SnF4(001)/CrCl3(0001) was studied in ML-r²SCAN+rVV10 with HSE06 band edges, where its valence band offset of SnF4 with respect to CrCl3 equals -4.11 eV.